Machine-learning estimates for materials that may not exist:

ML-r²SCAN+rVV10 predicts that amorphous Al91Ti9 oxide (remark: a learned potential made the glass) has a density of 3.26 g/cm³.
ML-r²SCAN+rVV10 gives glassy 79.5TiO2–12B2O3–8.4Nb2O5 (mol%) (remark: a learned potential made the glass) a density of 3.72 g/cm³.
ML-r2SCAN meta-GGA gives amorphous Co73Ta12Hf15 (remark: a learned potential made the glass) a density of 11.64 g/cm³.
ML-r2SCAN meta-GGA gives glassy Fe56B39N5 (remark: a learned potential made the glass) a density of 6.74 g/cm³.
ML-r2SCAN meta-GGA predicts that melt-quenched amorphous Co63Zr30Sr7 (remark: a learned potential made the glass) has a density of 7.26 g/cm³.
ML-r²SCAN+rVV10 predicts that amorphous Hf41Ta29Nb21La9 oxide (remark: a learned potential made the glass) has a density of 7.49 g/cm³.
ML-r²SCAN+rVV10 predicts that glassy 61HfO2–25SiO2–14GeO2 (mol%) (remark: a learned potential made the glass) has a density of 6.78 g/cm³.
ML-r²SCAN+rVV10 gives glassy 84.2HfO2–10.5SiO2–5.3Nb2O5 (mol%) (remark: a learned potential made the glass) a density of 8.21 g/cm³.
ML-r2SCAN meta-GGA predicts that amorphous Co82Zr9Fe9 (remark: a learned potential made the glass) has a density of 8.52 g/cm³.
ML-r²SCAN+rVV10 predicts that glassy As36Ge9Sb5Se50 (remark: a learned potential made the glass) has a density of 4.50 g/cm³.
ML-r²SCAN+rVV10 predicts that glassy 72.5TiO2–23.8HfO2–3.6Al2O3 (mol%) (remark: a learned potential made the glass) has a density of 5.30 g/cm³.
ML-r²SCAN+rVV10 gives glassy Ge45P20Nb35 (remark: a learned potential made the glass) a density of 6.49 g/cm³.
ML-r²SCAN+rVV10 predicts that amorphous Hf54Si46 oxynitride with 18% N (remark: a learned potential made the glass) has a density of 6.39 g/cm³.
ML-r²SCAN+rVV10 gives amorphous As11Si12Se77 (remark: a learned potential made the glass) a density of 3.93 g/cm³.
ML-r²SCAN+rVV10 predicts that amorphous N69Si31 oxide (remark: a learned potential made the glass) has a density of 2.99 g/cm³.
ML-r²SCAN+rVV10 predicts that amorphous Ge72Zr28 oxide (remark: a learned potential made the glass) has a density of 4.27 g/cm³.
ML-r²SCAN+rVV10 predicts that glassy Si21Ga11Te46Se22 (remark: a learned potential made the glass) has a density of 4.41 g/cm³.
ML-r²SCAN+rVV10 predicts that glassy Ga12Te34S54 (remark: a learned potential made the glass) has a density of 4.03 g/cm³.
ML-r²SCAN+rVV10 gives glassy 84.4SiO2–12.1Al2O3–3.5B2O3 (mol%) (remark: a learned potential made the glass) a density of 2.28 g/cm³.
ML-r²SCAN+rVV10 gives glassy 59ZrO2–41TiO2 (mol%) (remark: a learned potential made the glass) a density of 4.91 g/cm³.
ML-r²SCAN+rVV10 gives melt-quenched amorphous Ba13As5Hf82 (remark: a learned potential made the glass) a density of 11.13 g/cm³.
ML-r2SCAN meta-GGA gives melt-quenched amorphous Co76B15Al9 (remark: a learned potential made the glass) a density of 7.89 g/cm³.
ML-r²SCAN+rVV10 gives glassy Ag26Se61S8Te5 (remark: a learned potential made the glass) a density of 5.72 g/cm³.
ML-r²SCAN+rVV10 gives glassy 81.4TiO2–15.5PbO–3.1Bi2O3 (mol%) (remark: a learned potential made the glass) a density of 5.16 g/cm³.